Estimated by a model fitted to DFT

Crystal, Space group, Case, Theory, Result
4H-SiC, P63mc, Sb on Si's site next to interstitial Na, surrogate DFT-HSE06, binding energy (positive if they attract) (Sb_Si(+1) + Na_i(+1) → Sb_Si–Na_i(+2)) -0.39 eV
bixbyite In2O3, -, silicon substituting for oxygen paired with lanthanum substituting for indium (Si_O–La_In), surrogate DFT-HSE06, binding energy (positive if they attract) (La_In(0) + Si_O(+4) → La_In–Si_O(+4)) 0.44 eV
zinc-blende AlAs, F-43m, Ag on Al's site next to Be on Al's site, ML-estimated DFT-HSE06, binding energy (positive if they attract) (Ag_Al(-1) + Be_Al(-1) → Ag_Al–Be_Al(-2)) -0.14 eV
cubic diamond (C), -, oxygen in an interstitial position paired with a carbon interstitial (O_i–C_i), estimated DFT-HSE06, binding energy (positive if they attract) (between neutral defects) 3.45 eV